Learned estimates of DFT results for possibly hypothetical materials (not calculations):

The (01-1) surface of Se2O3F2 in P-1 (from the bulk band edges) was studied in ML-HSE, where its ionization potential (IP) equals 8.35 eV.

Within ML-HSE, InTaO4(010) in #13 (from the bulk band edges) is found to have an ionization potential (IP) of 8.04 eV.

The (10-10) surface of Ba2MgAl6S12 in R-3 (from the bulk band edges) was studied in ML-HSE, where its ionization potential (IP) equals 6.68 eV.

Within ML-r²SCAN, the (10-1) surface of LiAlMo2O8 in P-1 (from the bulk band edges) is found to have an ionization potential (IP) of 8.52 eV.

The (100) surface of CsLi6(FeO3)2F in Pnma (from the bulk band edges) was studied in ML-r²SCAN, where its ionization potential (IP) equals 3.98 eV.

MgV2O4(101) in #88 (from the bulk band edges) was studied in ML-HSE, where its ionization potential (IP) equals 4.09 eV.

Within ML-r²SCAN, Sr2P2O7(100) in #2 (from the bulk band edges) is found to have an ionization potential (IP) of 7.16 eV.

Within ML-r²SCAN, the (170) surface of SrNdGaO4 in Cmcm (from the bulk band edges) (remark: 4f levels left out) is found to have an ionization potential (IP) of 5.26 eV.

The (010) surface of Li2CaBe7B2N8 in Pmmn (from the bulk band edges) was studied in ML-r²SCAN, where its ionization potential (IP) equals 3.97 eV.

Within ML-HSE, Ca3Al2N4(33-1) in #15 (from the bulk band edges) is found to have an ionization potential (IP) of 3.58 eV.

Within ML-r2SCAN+rVV10, the (11-1) surface of KNaHfTe3 in C2/m (from the bulk band edges) is found to have an ionization potential (IP) of 4.42 eV.

C12H10MgSn5S(021) in #15 (from the bulk band edges) was studied in ML-r2SCAN+rVV10, where its ionization potential (IP) equals 4.84 eV.

Within ML-r²SCAN, SrScRhS4(130) in #5 (from the bulk band edges) is found to have an ionization potential (IP) of 5.09 eV.

Within ML-r²SCAN, MgO(210) (from the bulk band edges) is found to have an ionization potential (IP) of 5.56 eV.

Within ML-r2SCAN+rVV10, In2O2Te(110) in #15 (from the bulk band edges) is found to have an ionization potential (IP) of 5.33 eV.

The (111) surface of Am2Se2ClO8F in Cm (from the bulk band edges) was studied in ML-HSE, where its ionization potential (IP) equals 7.82 eV.

Within ML-r2SCAN+rVV10, NaDySe2(10-17) in #166 (from the bulk band edges) (remark: 4f levels left out) is found to have an ionization potential (IP) of 5.18 eV.

Within ML-r²SCAN, Sm(SeO3)Cl(001) in #62 (from the bulk band edges) (remark: 4f levels left out) is found to have an ionization potential (IP) of 7.71 eV.

In4Sc2O9(20-1) in #14 (from the bulk band edges) was studied in ML-HSE, where its ionization potential (IP) equals 7.57 eV.

Within ML-HSE, Pb5TeS4(110) in #87 (from the bulk band edges) is found to have an ionization potential (IP) of 4.52 eV.

Within ML-r²SCAN, In4SiNi2Te6RuO6(010) in #8 (from the bulk band edges) is found to have an ionization potential (IP) of 5.14 eV.

Within ML-r²SCAN, CsGaH4(041) in #63 (from the bulk band edges) is found to have an ionization potential (IP) of 6.36 eV.

Within ML-HSE, Ba4In4SnSe12(001) in #114 (from the bulk band edges) is found to have an ionization potential (IP) of 6.40 eV.

Within ML-HSE, BaPbF4(114) in #123 (from the bulk band edges) is found to have an ionization potential (IP) of 7.13 eV.

Within ML-r2SCAN+rVV10, Ni(SCN)2(001) in #2 (from the bulk band edges) is found to have an ionization potential (IP) of 6.19 eV.

Within ML-r²SCAN, the (011) surface of BaP2O6 in P212121 (from the bulk band edges) is found to have an ionization potential (IP) of 6.61 eV.

Within ML-HSE, La(SO4)Br(100) in #14 (from the bulk band edges) is found to have an ionization potential (IP) of 8.66 eV.

MgFe3(P2O7)2(001) in #14 (from the bulk band edges) was studied in ML-HSE, where its ionization potential (IP) equals 6.26 eV.

The (11-20) surface of InGa3P4 in P63mc (from the bulk band edges) was studied in ML-r²SCAN, where its ionization potential (IP) equals 5.33 eV.

Within ML-HSE, the (010) surface of HoYO2(O2) in Cm (from the bulk band edges) (remark: 4f levels left out) is found to have an ionization potential (IP) of 5.53 eV.

Ca3AsBr3(110) in #221 (from the bulk band edges) was studied in ML-r2SCAN+rVV10, where its ionization potential (IP) equals 3.40 eV.

TaAsO5(11-2) in #14 (from the bulk band edges) was studied in ML-HSE, where its ionization potential (IP) equals 9.90 eV.